Compound & Space group & Theory & Result \\
\hline
AlIrVTi & F$\bar{4}$3m & ML-HSE06 hybrid DFT & optical permittivity ε$_{opt}$ 18.7 \\
Mg$_{6}$Ba$_{6}$As$_{6}$S$_{2}$O & Pbcn & ML-r2SCAN meta-GGA & optical permittivity ε$_{opt}$ 6.82 \\
MgSiF$_{6}$·6H$_{2}$O & P2$_{1}$/c & ML-r2SCAN meta-GGA & ion-clamped dielectric constant (r²SCAN) 1.96 \\
Bi2AlS4Cl & C2/m & ML-r2SCAN meta-GGA & ion-clamped dielectric constant (r²SCAN) 8.2 \\
ULaO$_{2}$I$_{2}$ & P4mm & ML-HSE06 hybrid DFT & optical permittivity ε$_{opt}$ 4.89 \\
Al2Tl3GaSe2S4 & Pc & ML-HSE06 hybrid DFT & optical permittivity ε$_{opt}$ 6.02 \\
HfZnN$_{2}$ & Pnma & ML-HSE06 hybrid DFT & optical permittivity ε$_{opt}$ 6.82 \\
VCsTeO$_{6}$ & Ima2 & ML-HSE06, on the structure from r²SCAN & ε$_{∞}$ (HSE06) 4.17 \\